Estimates for ideal, clean interfaces

Crystal	Theory	Remark	Ideal work of separation (W$_{sep}$) [J/m2]
titanium diselenide (0001) [P$\bar{3}$m1] grown on barium bismuthate (10$\bar{1}$) [C2/m]	surrogate r²SCAN+rVV10	this method failed a lab check: work of separation	0.44
P4/mmm FePt(001) on P63/mmc Ti2InN(0001)	surrogate r²SCAN+rVV10	-	5.54
yttrium dihydride (111) [Fm$\bar{3}$m] grown on 4H silicon carbide (0001)B	surrogate r²SCAN+rVV10	this method failed a lab check: work of separation	2.97
Pd$_3$B(010) [Pnma] grown on ScRh$_3$(111) [Pm$\bar{3}$m]	surrogate r²SCAN+rVV10	-	3.19
rubidium chloride (100) [Fm$\bar{3}$m] grown on zinc fluoride (110) [P4$_2$/mnm]	surrogate r²SCAN+rVV10	-	0.39
ytterbium disilicide (11$\bar{2}$1) [P6/mmm] grown on nickel antimonide (0001) [P6$_3$/mmc]	surrogate r²SCAN+rVV10	-	3.1
lanthanum copper oxyselenide (100) [P4/nmm] grown on magnesium silicide (110) [Fm$\bar{3}$m]	surrogate r²SCAN+rVV10	-	0.91
hafnium oxide (100) [P4$_2$/nmc] grown on bismuth oxyfluoride (001) [P4/nmm]	surrogate r²SCAN+rVV10	-	0.84
TiGa$_3$(101) [I4/mmm] grown on iron monostannide (10$\bar{1}$0) [P6/mmm]	surrogate r²SCAN+rVV10	-	2.32
Pm-3n V3Ge(110) on P63/m Nb3S4(10-10)	surrogate r²SCAN+rVV10	-	3.24
HfSiS(001) [P4/nmm] grown on lead fluoride (110) [Fm$\bar{3}$m]	surrogate r²SCAN+rVV10	this method failed a lab check: work of separation	0.36
dinickel silicide (001) [Pnma] grown on NbPd$_3$(101) [I4/mmm]	surrogate r²SCAN+rVV10	-	4.85
Fd-3m C(111) on Pnnm InS(010)	surrogate r²SCAN+rVV10	-	3.13
aluminum(111) [Fm$\bar{3}$m] grown on RbLuSe$_2$(0001) [R$\bar{3}$m]	surrogate r²SCAN+rVV10	this method failed a lab check: work of separation	0.28
Cu$_3$Al(100) [Pmmn] grown on dinickel boride (101) [I4/mcm]	surrogate r²SCAN+rVV10	-	3.62
tungsten(110) [Im$\bar{3}$m] grown on indium monoselenide (0001) [P$\bar{6}$m2]	surrogate r²SCAN+rVV10	this method failed a lab check: work of separation	1.53